Rough figures, taken from calculations and perturbed at random.

Next is the zinc–hydrogen complex (Zn_Ga–H_i) in β-Ga2O3 (C2/m), where approximate HSE puts the binding energy (positive if they attract) (Zn_Ga(-1) + H_i(+1) → Zn_Ga–H_i(0)) at 0.70 eV.
The predicted binding energy (positive if they attract) (Cl_S(0) + v_S(-1) → Cl_S–v_S(-1)) for the chlorine–vacancy complex (Cl_S–V_S) in 2H-WS2 (P63/mmc), using approximate HSE, is about 0.58 eV.
For the gallium–hydrogen complex (Ga_Cd–H_i) in zinc blende CdTe, the approximate HSE binding energy (positive if they attract) (Fermi level at the conduction band's bottom) is 0.83 eV.
Checked the approximate r²SCAN binding energy (positive if they attract) (Hf_Si(0) + H_i(-1) → Hf_Si–H_i(-1)) for the hafnium–hydrogen complex (Hf_Si–H_i) in α-quartz SiO2 (P3221) and got about 0.97 eV.
The binding energy (positive if they attract) (Sr_Hf(-2) + Zr_Hf(0) → Sr_Hf–Zr_Hf(-2)) obtained with approximate PBE0 for Sr on Hf's site next to Zr on Hf's site in HfO2 (Pca21) is -0.11 eV.
The predicted binding energy (positive if they attract) (Fermi level at the host's own trapped electron's level) for the gallium–hydrogen complex (Ga_Ti–H_i) in rutile (TiO2) (remark: sensitive to the host's soft mode), using approximate HSE, is about -0.28 eV.
Entry for Y on Al's site next to Y on Al's site in wurtzite AlN (P63mc): approximate PBE0 binding energy (positive if they attract) (Y_Al(0) + Y_Al(0) → Y_Al–Y_Al(0)) = about -0.09 eV.
Method: approximate HSE; property: binding energy (positive if they attract) (Fermi level at the conduction band's bottom); structure: the gallium–vacancy complex (Ga_Zn–V_O) in wurtzite ZnO; value: -0.70 eV.
The approximate r²SCAN prediction for the binding energy (positive if they attract) (Cu_Ga(-1) + Se_As(+1) → Cu_Ga–Se_As(0)) of Cu on Ga's site next to Se on As's site in zinc-blende GaAs (F-43m) is 0.45 eV.
Q: What is the approximate PBE0 binding energy (positive if they attract) (C_O(+4) + Mg_Hf(-2) → C_O–Mg_Hf(+2)) for C on O's site next to Mg on Hf's site in monoclinic HfO2 (P21/c)? A: 3.90 eV.
